About these data: all values are estimated by a machine-learned model of the named method and are neither calculated nor measured. Some random noise has been added.

For the Ba-vacancy pair (Ba_In–Va_In) in CuAu-I ordered In₀.₅Ga₀.₅As (ordered alloy structure), the ML-predicted HSE binding energy of the complex (energy cost of separating the pair) for neutral pair from neutral constituents is 1.4 eV.
With exchange and correlation described by ML-predicted r2SCAN+rVV10, the work of separation for lead(001) on C40-structured tantalum disilicide (101̄1) with a sheet density of 1.4e15 Mg atoms per cm² trapped beneath the film (remark: this method has passed no lab check, and failed one on pairs that react) is 1.2 J m-2.
[ML-predicted r²SCAN] The segregation energy (dopant energy at the best interface site minus that inside the semiconductor) for an interstitial Ta atom at the junction of ScRh₃ and silicon(110) (remark: an idealized interface) is about -3.10 eV.
For Sn at a site normally held by Si where gold meets SiGe(100) (remark: an idealized interface), we find the ML-predicted r²SCAN dopant segregation energy to be -0.7 eV.
The ML-predicted r²SCAN prediction for the segregation energy per atom (most stable interface position minus a position inside the semiconductor) of an interstitial Sc atom at the interface of zirconium digermanide on SiGe(110) (remark: an idealized interface) is -2.16 eV.
Note on an interstitial Mn atom paired with Ba on a lattice site in α-Ge: binding energy (positive if they attract) (between neutral defects) with ML-predicted HSE is 2.5 eV.
The short answer is that the ML-predicted r2SCAN+rVV10 impurity-modified work of separation for tantalum nitride (110) (rock salt type) covered first with 2.4e14 F atoms per square centimetre and then with thallium(0001) (remark: this method has passed no lab check, and failed one on pairs that react) is 1.24 J m-2.
When the tellurium-zinc pair (Te_Ge–Zn_i) in diamond-cubic Ge (#227) is treated with ML-predicted HSE, the binding energy (positive if they attract) (between neutral defects) is about 0.7 eV.
